Machine-learning estimates for materials that may not exist (not simulated directly):

ML-r2SCAN meta-GGA run on BaZnSbTe4 (P-1) finished: electronic part of the relative permittivity (ε_el) = 10.8
ML-r2SCAN meta-GGA run on amorphous Fe-P-B (36 at.% P and 16 at.% B, balance Fe) (remark: a learned potential made the glass) finished: density ρ = 5.85 g/cm³
ML-r2SCAN+U run on Mn(PO4)F (C2/c, no. 15), at T = 300 K finished: isotopically pure κ_ph = 13.0 W/m-K
ML-r2SCAN with HSE06 band edges run on NiHf2S4 (P-1, no. 2), Cr_Hf defect, at the allowed chemical potentials that minimize its formation energy (remark: further charges may be stable) finished: formation energy for E_F in the middle of the band gap = 0.89 eV
ML-r2SCAN meta-GGA run on body-centered cubic Zn, dilute Pt solute finished: heat of solution ΔH_sol from the pure element = -1.15 eV
ML-HSE06 + spin-orbit coupling run on In0.3125Al0.6875As0.375Sb0.625/Al0.6875Ga0.3125As0.25Sb0.75 on InAs(001) (remark: this method failed a lab check) finished: conduction band discontinuity ΔE_c (positive if higher in Al0.6875Ga0.3125As0.25Sb0.75) = 0.10 eV
ML-r2SCAN+U run on MnIn2F5 (Pbcn, no. 60) finished: predicted band gap = 1.84 eV
ML-r2SCAN meta-GGA run on Y4Mg7GaPd20 (Cccm, no. 66) finished: intrinsic resistivity at 300 K = 15.0 micro-ohm cm
ML-HSE06 hybrid DFT run on C10H10Cu3N4O12 (P21/c, no. 14) finished: predicted band gap = 3.67 eV
ML-r2SCAN+rVV10 run on Ru2Pd3Sb5 (P21/c), (010) surface finished: work function = 4.79 eV
ML-r2SCAN meta-GGA run on Zr on amorphous HfSiO4 (remark: a learned potential made the glass) finished: unrelaxed work of adhesion = 2.76 J/m2
ML-r2SCAN meta-GGA run on CrNi (Pmm2) finished: plasma energy = 2.79 eV
ML-r2SCAN+U run on MgMo3F20 (C2/m, no. 12), neutral v_F defect, F-rich finished: formation energy E_f = 2.77 eV
ML-r2SCAN meta-GGA run on Ba9CaZr3O17 (P4/ncc, no. 130) (remark: without LO-TO splitting) finished: highest optical phonon frequency at Γ = 725 cm-1
ML-r2SCAN meta-GGA run on TiPb gate electrode on ZrO2 (remark: a learned potential made the glass; this method failed a lab check) finished: WF_eff = 3.84 eV
ML-r2SCAN+rVV10 run on amorphous Si-Ca-Ta-O (cation ratio Si:Ca:Ta = 51:39:10) (remark: a learned potential made the glass) finished: density ρ = 3.34 g/cm³
ML-r2SCAN with hybrid band edges run on Sc0.7Zr0.3O1.65 on a monolayer MoSe2 substrate (remark: a learned potential made the glass; this method failed a lab check) finished: conduction band offset (CBO, Sc0.7Zr0.3O1.65 minus MoSe2) = 2.11 eV
ML-HSE06+D3 run on CoFeTe4 (P2/m) finished: predicted band gap = 0.00 eV
ML-r2SCAN+rVV10 run on GaSiTe bilayer (remark: this method failed a lab check) finished: work of separation = 0.255 J/m2
ML-r2SCAN+rVV10 run on BaLaCuTeS2 (Cmcm, no. 63) finished: average electron effective mass = 0.75 m0
ML-r2SCAN with HSE06 band edges run on P2Te2O9 (Cc), Ti on O's site (remark: further charges may be stable) finished: trap level E_t − E_v (0/1+) = 3.32 eV
ML-r2SCAN meta-GGA run on Ba3W gate electrode on SiO2 (remark: a learned potential made the glass; this method failed a lab check) finished: WF_eff = 2.81 eV
ML-r2SCAN+rVV10 run on amorphous Te-S-Ga-In (26 at.% S, 11 at.% Ga and 6 at.% In, balance Te) (remark: a learned potential made the glass) finished: density ρ = 5.05 g/cm³
an ML model of a learned potential run on amorphous Si-Sc-O (cation ratio Si:Sc = 52:48) finished: density ρ = 2.92 g/cm³
ML-r2SCAN with HSE06 band edges run on ordoñezite (ZnSb2O6), W_Sb defect (remark: further charges may be stable) finished: trap level E_t − E_v (0/1+) = 2.64 eV
ML-r2SCAN+rVV10 run on Ag(111) contact to monolayer GaSe finished: rigid work of separation = 0.50 J/m2
ML-r2SCAN meta-GGA run on Hg3Mo2O9 (C2/c, no. 15), at T = 300 K finished: isotopically pure κ_ph = 0.91 W/m-K
ML-HSE06 hybrid DFT run on MgCu2Se3 (R3, no. 146) finished: predicted band gap = 0.00 eV
ML-r2SCAN meta-GGA run on NaGdO2 (Pmn21, no. 31) finished: r2SCAN high-frequency relative permittivity = 3.58
ML-r2SCAN+U run on Sr4NiO6 (R-3c, no. 167) finished: electronic part of the relative permittivity (ε_el) = 4.83
ML-HSE06 + spin-orbit coupling run on Hg0.3125Cd0.4375Mg0.25S–Ga0.875Al0.125As heterointerface, (001) orientation, at the in-plane lattice constant of AlAs0.75P0.25 (remark: this method failed a lab check) finished: conduction band discontinuity ΔE_c (positive if higher in Al0.125Ga0.875As) = 0.82 eV
ML-r2SCAN+rVV10 run on amorphous Ge-Ga-P-O (cation ratio Ge:Ga:P = 77:17:6) (remark: a learned potential made the glass) finished: ΔE_f = -1.79 eV atom⁻¹